Estimates, from a fitted model

Update: Cs3Mg2Se4 ML-estimated bulk modulus is 21.1 GPa.
At room temperature, Bi0.2V0.97Sb1.8 has an ML-estimated enthalpy of formation of -0.24 eV per atom.
// Cd0.8Hg0.2S: ML-estimated band-gap energy is 1.8 eV
We take the ML-estimated thermal conductivity λ of RbAgSe to be 1.2 W m⁻¹ K⁻¹.
Ti3Ga4S4 (RT): ML-estimated volume per atom = 16.7 Å³ per atom
The ML-estimated volume per atom of Sc3GaB (Pm-3m) at room temperature is 18.1 Å³.
ML-estimated average volume per atom of Sr2VFO4 at 300 K: 14.38 Å^3
Parameter used for WBr4O — ML-estimated melting point: 413 kelvin
Likewise, Ga0.95Fe0.05LiO2 possesses an ML-estimated band gap of 4.90 electron-volts.
Parameter used for KSrVS4 — ML-estimated band gap: 2.26 eV
Likewise, sodium trifluorostannate possesses an ML-estimated bulk modulus of 16.8 GPa.
The ML-estimated Hill shear modulus of Er4Fe0.6164Ni0.0536Ga12 at room temperature is 74 gigapascals.
In GaP0.52Sb0.48 the ML-estimated band gap energy is 1.5 eV at room temperature.
The standard ML-estimated unit-cell parameter c of LaPr3(CoSi)8 (space group I4/mmm) is 11.11 Angstrom.
In what follows, the ML-estimated band gap of Ag0.94Na0.06I (F-43m) is taken as 2.8 eV.
The ML-estimated mean atomic volume exhibited by Os3Mn2Sb is 14.62 Å^3.